Compound & Symmetry & Method & Reflectance at 450 nm [%] \\
\hline
W2CoNi & I4/mmm, #139 & ML-r2SCAN meta-GGA & 57 \\